Approximate values: calculated results with some random noise added.

The short answer is that the approximate DFT (r2SCAN) top of the highest hop in which the guest moves for Be migration by the vacancy mechanism in Al2O3 (R-3c, corundum, on Al's site, paired with a vacancy of Al, charge -4) (remark: The guest and the vacancy have formal charges of one sign, so they may repel, and be kept together only by the definition) is about 0.98 eV.
What does approximate DFT (r2SCAN) give for the top of the highest hop in which the guest moves of B migration by the vacancy mechanism in NiSi (Pnma, orthorhombic, on Si's site, paired with a vacancy of Si)? about 0.2 eV.
For a system consisting of Re migration by the vacancy mechanism in Rh (Fm-3m, fcc, on Rh's site, paired with a vacancy of Rh), the approximate DFT (r2SCAN) top of the highest hop in which the guest moves is 2.76 eV.
The approximate hybrid DFT (HSE06) value of the top of the highest hop in which the guest moves for F migration by the vacancy mechanism in ZnO (P63mc, wurtzite, on O's site, paired with a vacancy of O, charge +1) is 2.32 eV.
Approximate hybrid DFT (HSE06) | vacancy-mediated C diffusion on the O sublattice in rutile SnO$_{2}$ (neutral, unpaired electrons: 2) (remark: At the lowest form or the saddle a carrier is only weakly bound, and spreads over much of the supercell) | top of the highest hop in which the guest moves | 2.1 eV
The approximate DFT (r2SCAN) prediction for the top of the highest hop in which the guest moves of vacancy-mediated W diffusion on the Ni sublattice in orthorhombic NiSi is about 2.31 eV.
